Surrogate-model predictions

When diffusion of Zn-site Hf via Zn vacancies in zinc telluride (doubly negative) is calculated with ML-r²SCAN, the migration barrier is 1.49 eV.
We ran ML-r²SCAN on Br migration by the vacancy mechanism in W (space group Im-3m) (bcc, on W's site, paired with a vacancy of W) and found that its migration barrier is 1.99 eV.
When Ru migration by the interstitial mechanism in YOF (space group R-3m) (rhombohedral, charge +1) is calculated with estimated HSE06, the migration barrier is 1.54 eV.
We ran estimated r²SCAN on Mo interstitial migration in zircon-type hafnium orthosilicate (net charge +4) and found that its migration barrier is 1.12 eV.
When diffusion of Zr-site Sc via Zr vacancies in tetragonal zirconium oxide (net charge -5) is calculated with ML-estimated r²SCAN, the migration barrier is 3.02 eV.
We ran surrogate r²SCAN on K migration by the interstitial mechanism in CaF2 (space group Fm-3m) (fluorite-type, charge +1) and found that its migration barrier is 2.04 eV.
When F interstitial migration in gallium(III) arsenide (singly positive) is calculated with ML-r²SCAN, the migration barrier is 1.29 eV.
When Si interstitial migration in corundum aluminium oxide (doubly positive) is calculated with surrogate r²SCAN, the migration barrier is 2.6 eV.
When diffusion of Au-site Ca via Au vacancies in gold is calculated with ML-r²SCAN, the migration barrier is 1.04 eV.
We ran surrogate r²SCAN on Mn migration by the vacancy mechanism in C (space group Fd-3m) (diamond-cubic, on C's site, paired with a vacancy of C, charge -1) and found that its migration barrier is 7.14 eV.
We ran ML-estimated r²SCAN on diffusion of O-site As via O vacancies in magnesia (singly positive) and found that its migration barrier is 2.95 eV.
When Mo migration by the vacancy mechanism in AlAs (space group F-43m) (zinc-blende, on Al's site, paired with a vacancy of Al, charge 0) is calculated with ML-r²SCAN, the migration barrier is 2.15 eV.
We ran ML-r²SCAN on Te migration by the vacancy mechanism in HfO2 (space group Pca21) (polar orthorhombic, on O's site, paired with a vacancy of O, charge +1) and found that its migration barrier is 3.42 eV.
We ran estimated r²SCAN on diffusion of Ni-site As via Ni vacancies in orthorhombic nickel monosilicide and found that its migration barrier is 2.33 eV.
We ran ML-estimated HSE06 on diffusion of Ge-site Be via Ge vacancies in rutile germanium oxide (net charge -6) and found that its migration barrier is 2.25 eV.
When Se interstitial migration in gallium(III) nitride (doubly positive) is calculated with ML-r²SCAN, the migration barrier is 1.12 eV.